# Predictions of a model fitted to DFT for materials that may not exist (not simulated directly)

## glassy FeCoTaW (atomic ratio Fe:Co:Ta:W = 58:28:8:6)
ML-r2SCAN results
remark: a learned potential made the glass
ΔE_form: 0.13 eV atom⁻¹

## Si–Zr–O–N glass (27.1 at.% Si, 9.5 at.% Zr, 43.7 at.% O and 19.7 at.% N)
ML-r2SCAN+rVV10 results
remark: a learned potential made the glass
ΔE_form: -2.46 eV atom⁻¹

## amorphous Fe61Zr30C9
ML-r2SCAN results
remark: a learned potential made the glass
ΔE_form: 0.02 eV atom⁻¹

## GaPTe glass (atomic ratio Ga:P:Te = 49:16:35)
ML-r2SCAN+rVV10 results
remark: a learned potential made the glass
ΔE_form: -0.25 eV atom⁻¹

## glassy ZrCaTa (atomic ratio Zr:Ca:Ta = 53:28:19)
ML-r2SCAN results
remark: a learned potential made the glass
ΔE_form: 0.27 eV atom⁻¹

## Hf–Ba–La–O glass (17.1 at.% Hf, 11.3 at.% Ba, 10.5 at.% La and 61.2 at.% O)
ML-r2SCAN+rVV10 results
remark: a learned potential made the glass
ΔE_form: -3.59 eV atom⁻¹

## amorphous W64Al28Hf8 oxide
ML-r2SCAN+rVV10 results
remark: a learned potential made the glass
ΔE_form: -2.53 eV atom⁻¹

## Bi–Si–O glass (23.9 at.% Bi, 13.4 at.% Si and 62.7 at.% O)
ML-r2SCAN+rVV10 results
remark: a learned potential made the glass
ΔE_form: -1.99 eV atom⁻¹

## MgAsTe glass (atomic ratio Mg:As:Te = 47:10:43)
ML-r2SCAN+rVV10 results
remark: a learned potential made the glass
ΔE_form: -0.75 eV atom⁻¹

## Si–Ta–Ga–O glass (28.67 at.% Si, 3.29 at.% Ta, 0.99 at.% Ga and 67.05 at.% O)
ML-r2SCAN+rVV10 results
remark: a learned potential made the glass
ΔE_form: -2.96 eV atom⁻¹

## glassy CoFeP (atomic ratio Co:Fe:P = 72:23:5)
ML-r2SCAN results
remark: a learned potential made the glass
ΔE_form: 0.03 eV atom⁻¹

## amorphous Fe49Si32B15N4 at 2.765 g/cm³
ML-r2SCAN+rVV10 results
remark: a learned potential made the glass
ΔE_form: 0.15 eV atom⁻¹

## SbTeSe glass (atomic ratio Sb:Te:Se = 13:51:36)
ML-r2SCAN+rVV10 results
remark: a learned potential made the glass
ΔE_form: 0.03 eV atom⁻¹

## SiO glass (atomic ratio Si:O = 85:15, ρ = 2.423 g/cm³)
ML-r2SCAN+rVV10 results
remark: a learned potential made the glass
ΔE_form: -0.33 eV atom⁻¹

## ZrH glass (atomic ratio Zr:H = 38:62, ρ = 2.065 g/cm³)
ML-r2SCAN+rVV10 results
remark: a learned potential made the glass
ΔE_form: -0.71 eV atom⁻¹

## amorphous Si82Te15B3 oxynitride with 47% N
ML-r2SCAN+rVV10 results
remark: a learned potential made the glass
ΔE_form: -1.78 eV atom⁻¹

## TaH glass (atomic ratio Ta:H = 61:39, ρ = 1.679 g/cm³)
ML-r2SCAN+rVV10 results
remark: a learned potential made the glass
ΔE_form: -0.05 eV atom⁻¹

## Zn–Te–O glass (26.1 at.% Zn, 16 at.% Te and 58 at.% O)
ML-r2SCAN+rVV10 results
remark: a learned potential made the glass
ΔE_form: -1.42 eV atom⁻¹

## glassy NiAlSiB (atomic ratio Ni:Al:Si:B = 57:6:14:23)
ML-r2SCAN results
remark: a learned potential made the glass
ΔE_form: -0.28 eV atom⁻¹

## HfZrH glass (atomic ratio Hf:Zr:H = 40:25:35, ρ = 2.346 g/cm³)
ML-r2SCAN+rVV10 results
remark: a learned potential made the glass
ΔE_form: -0.21 eV atom⁻¹

## GaGeS glass (atomic ratio Ga:Ge:S = 14:19:67)
ML-r2SCAN+rVV10 results
remark: a learned potential made the glass
ΔE_form: -0.37 eV atom⁻¹

## Al–W–La–O glass (34.4 at.% Al, 2.3 at.% W, 1.9 at.% La and 61.4 at.% O)
ML-r2SCAN+rVV10 results
remark: a learned potential made the glass
ΔE_form: -3.17 eV atom⁻¹

## Al4H glass (ρ = 1.964 g/cm³)
ML-r2SCAN+rVV10 results
remark: a learned potential made the glass
ΔE_form: 0.05 eV atom⁻¹

## glassy CoSiB (atomic ratio Co:Si:B = 86:3:11)
ML-r2SCAN results
remark: a learned potential made the glass
ΔE_form: 0.06 eV atom⁻¹